Compound & Symmetry & System & Theory & Result \\
\hline
Ba1 Mo2 O6(010) surface & No. 64 & - & ML-RPBE & adsorption energy of atomic sulfur at the GGA-RPBE level 0.12 eV \\
Ho1 O4 Sb1(010) surface & No. 13 & - & ML-RPBE & adsorption energy of atomic chlorine at the GGA-RPBE level 0.88 eV \\
Se1 Sr1(010) surface & No. 19 & - & an ML model of the study of adsorption in HSE06+D4 (starting from r²SCAN+rVV10's structures) & energy of adsorption of CO from the D4-corrected HSE06 hybrid functional -0.41 eV \\
N1 Si1 Ti2(0001) surface & No. 194 & - & ML-RPBE & adsorption energy of atomic oxygen at the GGA-RPBE level -3.03 eV \\
Ce1 Ga3 Pd1(130) surface & No. 63 & - & ML-RPBE & energy of adsorption of CH3 (GGA-RPBE) 0.71 eV \\
In1 N1 Y2(10-10) surface & No. 194 & - & an ML model of the study of adsorption in HSE06 (starting from r²SCAN's structures) & HSE06 adsorption energy of OH -2.01 eV \\
Sn3As4 & R-3m & (21-31) surface & ML-RPBE & adsorption energy of atomic carbon at the GGA-RPBE level 3.96 eV \\
Ag1 Cu2 Se4 Ti1(100) surface & No. 111 & - & ML-RPBE & energy of adsorption of CO (GGA-RPBE) -0.67 eV \\
B1 Ir1 Pd2(201) surface & No. 62 & - & ML-DFT (r2SCAN) & r²SCAN adsorption energy of O -0.32 eV \\
Al12 Nb1(12-31) surface & No. 176 & - & ML-RPBE & energy of adsorption of NH (GGA-RPBE) -0.77 eV \\
Mg3 Ni2 Y3(001) surface & No. 12 & - & ML-RPBE & adsorption energy of atomic oxygen at the GGA-RPBE level -2.59 eV \\
SrFeGe & P4/nmm & (001) surface & ML-DFT (r2SCAN) & ΔE_H2O* (r2SCAN) -0.59 eV \\
Al2 S1 Se2(130) surface & No. 44 & - & an ML model of the study of adsorption in HSE06+D4 (starting from r²SCAN's structures) & O adsorption energy (HSE06+D4) 0.86 eV \\
Hf3 K1 Mo10 S26(0001) surface & No. 174 & - & ML-RPBE & adsorption energy of atomic sulfur at the GGA-RPBE level 1.17 eV \\
As3 Co1 Mn2(01-13) surface & No. 164 & - & ML-DFT (r2SCAN) & r²SCAN adsorption energy of F -0.70 eV \\
Hf1 Mg1 O3(100) surface & No. 140 & - & an ML model of the study of adsorption in HSE06+D4 (starting from r²SCAN's structures) & energy of adsorption of CO from the D4-corrected HSE06 hybrid functional -0.57 eV \\
Nd3 O7 P1(101) surface & No. 12 & - & ML-RPBE & adsorption energy of atomic hydrogen at the GGA-RPBE level 1.08 eV \\
Hf3 Sc1(100) surface & No. 221 & - & ML-DFT (r2SCAN) & r²SCAN adsorption energy of H -1.01 eV \\
Ga4 Ge4 Ir4 Zr1(100) surface & No. 139 & - & ML-RPBE & adsorption energy of atomic oxygen at the GGA-RPBE level -0.60 eV \\
Ba2RhH6 & Fm-3m & (110) surface & ML-RPBE & energy of adsorption of HCOO (GGA-RPBE) -2.16 eV \\
Bi2SnS4 & R-3m & (10-14) surface & an ML model of the study of adsorption in HSE06+D4 (starting from r²SCAN+rVV10's structures) & S adsorption energy (HSE06+D4) 0.38 eV \\
Ag1 Pt1(001) surface & No. 123 & - & ML-RPBE & energy of adsorption of OH (GGA-RPBE) 0.67 eV \\
As3 Au5 Ge2(11-1) surface & No. 8 & - & an ML model of the study of adsorption in HSE06 (starting from r²SCAN's structures) & DFT-HSE06 adsorption energy of atomic hydrogen -0.19 eV \\
Cs1 Ga1 S1 Te1(111) surface & No. 15 & - & ML-RPBE & adsorption energy of atomic nitrogen at the GGA-RPBE level 2.01 eV \\